Neural-network predictions (not calculations):

| crystal | space group | theory | result |
|---|---|---|---|
| Ga₇Si₃Ge₇Se₈ | Cmm2 | ML-DFT-HSE06 | electronic permittivity 9.0 |
| Be₂TaN₃ | Cc | ML-r2SCANh | electronic permittivity 6.37 |
| LaSiBO₅ | C2/c | ML-DFT-r2SCAN | electronic permittivity by r2SCAN 3.45 |
| Pb₂Na₂ThSe₅ | C2/m | ML-DFT-HSE06 | electronic permittivity 7.30 |
| LiSbSe₂ | R3̄m | ML-DFT-r2SCAN | electronic permittivity by r2SCAN 12.8 |
| BiGaTeO₆ | P3̄1c | ML-DFT-r2SCAN | electronic permittivity 4.66 |
| C₅H₅O₂N₃ | P2₁/m | ML-DFT-HSE06 | electronic permittivity 2.86 |
| YAuOSe | Cmme | ML-DFT-r2SCAN | electronic permittivity 8.2 |
| B5OsO12 | C2/m | ML-DFT-HSE06 | electronic permittivity 3.46 |
| Nb₂CdGeSeS₃ | Cm | ML-DFT-r2SCAN | electronic permittivity by r2SCAN 14.0 |
| Gd₂NiPtO₆ | Cc | ML-DFT-HSE06 | electronic permittivity 5.17 |
| MgAl3SiN5 | P2221 | ML-DFT-r2SCAN | electronic permittivity 4.21 |
| K₂SrCd₂S₄ | C2/m | ML-DFT-HSE06 | electronic permittivity 4.11 |
| Lu₂Ge₃S₉ | R3̄m | ML-DFT-r2SCAN | electronic permittivity by r2SCAN 5.59 |
| In₃Ni₆Sb₃SeO₂₀ | Fm3̄m | ML-DFT-r2SCAN | electronic permittivity 5.07 |
| C₄H₄N₆ | Fdd2 | ML-DFT-r2SCAN | electronic permittivity by r2SCAN 2.71 |
| AgGaSi₂As₄ | I4̄ | ML-r2SCANh | electronic permittivity 12.0 |
| NaSc2AgB4O10 | P-1 | ML-DFT-r2SCAN | electronic permittivity by r2SCAN 3.23 |
| AgCaF₃ | Pm3̄m | ML-DFT-r2SCAN | electronic permittivity 2.33 |
| FeNbO₄ (iron(III) niobate) | Pnc2 | ML-DFT-r2SCAN | electronic permittivity 6.46 |
| RbAc2CuS4 | Cmcm | ML-DFT-r2SCAN | electronic permittivity by r2SCAN 5.25 |
| SrYAgTe₂S | Cmcm | ML-DFT-HSE06 | electronic permittivity 7.33 |
| NbAg₃MoS₆ | Cmmm | ML-HSEsol | electronic permittivity 9.0 |
| InAl3(BO3)4 | R32 | ML-DFT-r2SCAN | electronic permittivity 3.16 |
| YHS | P6̄m2 | ML-DFT-HSE06 | electronic permittivity 6.70 |
| ErMo2SbO9 | C2/c | ML-DFT-r2SCAN | electronic permittivity 3.84 |
| ZrTaCu3P2O10 | P2/m | ML-DFT-HSE06 | electronic permittivity 3.91 |
| Ag2S5 | C2 | ML-DFT-HSE06 | electronic permittivity 6.46 |
| Cs₅RbSi₃Ag₃F₂₁ | I4/mmm | ML-DFT-r2SCAN | electronic permittivity 2.18 |
| TmBi₂O₄I | P4/mmm | ML-DFT-HSE06 | electronic permittivity 5.71 |
| Mg₃Ni₃MnO₈ | R3̄m | ML-DFT-HSE06 | electronic permittivity 4.15 |
| BaLi₃HfCu₁₅Br₂₄ | C2/c | ML-DFT-HSE06 | electronic permittivity 3.92 |